Surrogate-model predictions

Formula & System & Theory & Remark & Result \\
\hline
theta-alumina & B–C defect pair (BAl–CAl) & ML-HSE06 & shallow levels aren't counted & (0/-1) charge transition level above the VBM 4.57 eV \\
wurtzite gallium nitride & Be–Ga defect pair (Be_i–Ga_i) & surrogate HSE06 & shallow levels aren't counted & (+3/+2) charge transition level above the VBM 2.51 eV \\